Estimates for ideal, clean interfaces

Within ML-r2SCAN+rVV10, an YPO4(110)/Ba3In2O6(001) junction is found to have a work of separation (WoS) of 0.72 J/m2.
Within ML-r2SCAN+rVV10, a SiTe2(0001)/Nb4O5(100) junction is found to have a work of separation (WoS) of 2.39 J/m2.
Within ML-r2SCAN+rVV10, Fm-3m Au(110) on P63/mmc Ru(10-11) is found to have a work of separation (WoS) of 3.25 J/m2.
Within ML-r2SCAN+rVV10, Pbcn W2C(010) on Ibam V6Si5(010) is found to have a work of separation (WoS) of 4.77 J/m2.
a NbGe2(0001)/Fe(110) junction was studied in ML-r2SCAN+rVV10, where its work of separation (WoS) equals 3.99 J/m2.
a Pd(110)/AlGaN2(100) [wurtzite (11-20)] junction was studied in ML-r2SCAN+rVV10 (remark: this method failed a lab check: work of separation), where its work of separation (WoS) equals 2.37 J/m2.
Within ML-r2SCAN+rVV10, Pm-3m NdHg(111) on P63/mmc Ti2GaC(0001) is found to have a work of separation (WoS) of 3.01 J/m2.
a TiB2(10-12)/NbAs2(20-1) junction was studied in ML-r2SCAN+rVV10, where its work of separation (WoS) equals 3.07 J/m2.
an Au(001) coating on rutile-structured RuO2(100) was studied in ML-r2SCAN+rVV10 (remark: this method has passed no lab check, and failed one on pairs that react), where its interfacial cleavage energy equals 1.01 J/m2.
Within ML-r2SCAN+rVV10, a ScSi(001)/YNi2(100) junction is found to have a work of separation (WoS) of 2.82 J/m2.
Within ML-r2SCAN+rVV10, a Nb5Te4(100)/Zr3AlN(001) junction is found to have a work of separation (WoS) of 0.98 J/m2.
Within ML-r2SCAN+rVV10, a Lu(0001)/LaB6(111) junction is found to have a work of separation (WoS) of 2.7 J/m2.
Within ML-r2SCAN+rVV10, a WSi2(001)/Y4C5(110) junction is found to have a work of separation (WoS) of 2.6 J/m2.
Within ML-r2SCAN+rVV10, a PtTe2(0001)/LaZn(110) junction is found to have a work of separation (WoS) of 1.49 J/m2.
a NbC(100)/InBr(110) junction was studied in ML-r2SCAN+rVV10 (remark: this method failed a lab check: work of separation), where its work of separation (WoS) equals 0.55 J/m2.
Within ML-r2SCAN+rVV10, an In(101) coating on N-terminated ε-Fe2N-structured Ta2N(11−21) (remark: this method has passed no lab check, and failed one on pairs that react) is found to have an interfacial cleavage energy of 1.14 J/m2.